Estimated by a model fitted to DFT

ML-predicted r²SCAN+rVV10 gives Pm-3m TiIr3(111) on Fm-3m ScSe(100) a work of separation of 2.5 J/m².